| crystal | space group | system | method | remark | result |
|---|---|---|---|---|---|
| monolayer platinum ditelluride on a hafnium nitride (100) electrode | - | - | ML-r²SCAN+rVV10 with HSE06 band edges | this method failed a lab check | Ec − EF at the interface 0.69 eV |
| Mg5Ga4Ag12Pd2Pt | P-3m1 | - | ML-r²SCAN | - | modulus of elasticity in shear 25.5 GPa |
| Er6Gd6BeSi5 | P2/m | - | ML-r²SCAN | 4f levels left out | predicted Eg 0.00 eV |
| Hf7Co2O9 | Fm-3m | neutral O vacancy, O-rich | ML-r²SCAN | - | formation energy E_f 5.28 eV |